## cubic Ta₂Re₂Si₃Ni₄ [Pm3̄m]
ML-DFT (r2SCAN) results
estimated band gap: 0.00 eV

## monoclinic ordered Hf₀.₅Zr₀.₅GaRu₂N [Pm]
ML-DFT (r2SCAN) results
estimated band gap: 0.00 eV

## CaAgAs [Pnma], (210) surface
ML-DFT (r2SCAN) results
work function: 3.66 eV

## β-TeO₃, Cl_{O}
ML-r2SCAN with HSE06 band edges results
remark: further charges may be stable
transition level above valence band (0/-1): 2.85 eV

## monoclinic RbBSe₃ [P2₁/c], Sb_{Se}, in the growth that favours it most
ML-r2SCAN+rVV10 with HSE06 band edges results
remark: further charges may be stable
formation energy with Fermi level in mid gap: 1.22 eV

## Ru3Tl on amorphous SiO2
ML-DFT (r2SCAN) results
remark: a learned potential made the glass
unrelaxed work of separation: 0.16 J/m²

## Mn12Ni6Al [P-3]
ML-DFT (r2SCAN) results
estimated band gap: 0.00 eV

## orthorhombic intermetallic TlPbBi [Cmc2₁], Tl vacancy hopping, path: the easiest
ML-r2SCAN on a learned potential's paths results
migration barrier: 0.43 eV

## amorphous boron silicon germanium oxide (B₀.₃₉Si₀.₃₄Ge₀.₂₇O₁.₈₀₅)
ML-DFT (r2SCAN) results
remark: a learned potential made the glass
static dielectric constant: 4.14

## Hf₂Te(001)/SnO(001) interface
ML-r2SCAN+rVV10 with HSE06 band edges results
remark: this method failed a lab check
electron barrier: -0.25 eV

## hexagonal YGe₂N₃ [P6₃22]
ML-hybrid DFT (HSE06) results
electronic permittivity: 6.12

## trigonal Mo₃Te₄Se₂ [P3m1]
ML-r2SCAN+rVV10 results
formation energy: -0.41 eV/atom

## orthorhombic intermetallic YCuGa₂ [Pnma]
ML-DFT (r2SCAN) results
estimated band gap: 0.00 eV

## In(101)/KBr(110) (rock salt structure) stack
ML-r2SCAN+rVV10 with HSE06 band edges results
electron barrier: 2.18 eV

## trigonal Sn₅Be₃Li₈Sr₇N₁₆ [P3₁21]
ML-DFT (r2SCAN) results
remark: without LO-TO splitting
highest zone-center phonon: 851 cm-1

## monoclinic barium iron fluoride (BaFe₂F₈) [C2/m], at 300 K
ML-DFT (r2SCAN) results
isotopically pure lattice thermal conductivity: 2.15 W/(m K)

## amorphous Si₂₁.₉Al₁₉.₄O₃₀.₅N₂₈.₂
ML-r2SCAN+rVV10 results
remark: a learned potential made the glass
formation energy: -2.10 eV/atom

## Re(0001) contact to single-layer ZrNCl
ML-r2SCAN+rVV10 with HSE06 band edges results
remark: this method failed a lab check
electron barrier: 0.08 eV

## SrLa2Se4 [Fd-3m], Se vacancy
ML-hybrid DFT (HSE06) results
remark: further charges may be stable
transition level above valence band (+1/0): 2.70 eV

## monoclinic ordered Sr₀.₅Ca₀.₅S₂ (131̄) [C2], from the bulk band edges
ML-DFT (r2SCAN) results
ionization potential: 4.71 eV

## tetragonal lanthanum barium oxide (La₂Ba₂O₅) [P4₂/m], Ga_{La}
ML-r2SCAN with HSE06 band edges results
remark: further charges may be stable
transition level above valence band (0/-1): 3.63 eV

## SrO(100)/GaAs(110) junction
ML-r2SCAN+rVV10 with HSE06 band edges results
valence offset (film less substrate): -1.39 eV

## amorphous Si oxynitride with 47% N
ML-DFT (r2SCAN) results
remark: a learned potential made the glass
static dielectric constant: 6.01

## rhombohedral potassium lanthanum bismuth oxide (K₄La₃BiO₈) [R3̄m]
ML-DFT (r2SCAN) results
shear modulus: 38.4 GPa

## Sn(101) contact to single-layer α-In₂Se₃ (octahedral In down)
ML-r2SCAN+rVV10 results
unrelaxed work of separation: 0.48 J/m²

## amorphous Ge51Si11Se38
ML-r2SCAN+D3 results
remark: a learned potential made the glass
formation energy: -0.08 eV/atom

## monoclinic indium chromium oxide (InCrO₃) [C2/c], (221̄) surface plane
ML-r2SCAN+U results
ionization potential: 5.48 eV

## monoclinic TlMn₃Na₂B₂F₁₈ [C2/c]
ML-r2SCAN+U results
electron effective mass: 7.9 m_e

## rhombohedral barium zinc rhodium oxide (Ba₃ZnRhO₆) [R3̄c]
ML-hybrid DFT (HSE06) results
electron effective mass: 5.3 m_e

## amorphous S-Sb-Se-Ge (37 at.% Sb, 10 at.% Se and 8 at.% Ge, balance S)
ML-r2SCAN+rVV10 results
remark: a learned potential made the glass
density: 4.25 g/cm³

## tetragonal Ir₆Ga₅ZnV₃Y₃ [P4/mmm]
ML-DFT (r2SCAN) results
resistivity at 300 K: 88 μΩ cm

## junction between Mg₀.₁₂₅Zn₀.₈₇₅Se and AlP₀.₀₆₂₅As₀.₉₃₇₅ on a (110) In₀.₃₁₂₅Al₀.₂₅Ga₀.₄₃₇₅As substrate
ML-HSE06 + spin-orbit coupling results
remark: this method failed a lab check
hole barrier from the first layer into the second: -0.65 eV